Surrogate-model predictions

With ML-estimated r2SCAN, we obtain for O_int carrying total charge -2 in GaN (space group P63mc) (wurtzite) a hopping barrier for long-range diffusion of 1.71 eV. With ML-predicted r2SCAN, we obtain for tungsten migration by the interstitial mechanism in HfO2 (space group P21/c) (monoclinic, charge 0) an activation energy for migration of 2.77 eV. Calculations on the Fe_i defect with one Ni atom in an interstitial position as its nearest neighbour in rutile SnO2 (space group P42/mnm) with ML-estimated HSE06 (remark: shallow levels aren't counted) yield a transition level for +2/+1 relative to the VBM of 2.17 eV. With ML-HSE06, we obtain for P substituting for Ge next to substitutional Mg on the Ge site in SiGe, ordered as zinc blende (the real alloy is random) a pair binding energy at total charge -1 of 0.76 eV.